Machine-learning estimates, not calculations

Calculations on Pmmn Cu3Ge(001) on R-3m Bi2GeTe4(0001) with ML-estimated r2SCAN+rVV10 (remark: this method failed a lab check: work of separation) yield a work of separation of 0.76 J/m².